Wherever a method is named below, the value is a machine-learned estimate of what it would give, not a calculation or measurement. Some random noise has been added.

In the case of Hf on Si's site next to interstitial Zr in zinc-blende SiGe (F-43m, an ordered alloy), the binding energy Eb (positive means attraction) for neutral defects from ML-HSE is 0.79 eV.
Checked the ML-HSE E_b for neutral pair from neutral constituents (positive means attraction) for the Mn–Ag complex (Mn_i–Ag_i) in zincblende SiGe (chemically ordered alloy) and got 0.2 eV.
Checked the ML-HSE trapping energy (energy released when the neutral cluster binds one more neutral interstitial) for the defect in diamond cubic Si (Fd-3m, No. 227) made by adding Hf at an interstitial site to a cluster of one B substituted next to a vacancy and got about 4.5 eV.
According to ML-HSE, the total binding energy for a vacancy decorated with one S and one Se on adjacent substitutional sites in α-Ge (remark: all defects neutral) equals about 4.5 eV.
Estimated E<sub>b</sub> (positive means attraction) for neutral defects for Pt replacing Ge neighboring Cu replacing Si in zinc blende Si<sub>0.5</sub>Ge<sub>0.5</sub> (an ordered alloy) (ML-HSE): 0.9 eV.
Method: ML-HSE; property: binding energy (positive if they attract) (between neutral defects); structure: the $\mathrm{O_{i}}$-$\mathrm{W_{i}}$ associate in zinc blende Si$_{0.5}$Ge$_{0.5}$ (F-43m, #216, an ordered alloy); value: 0.2 eV.
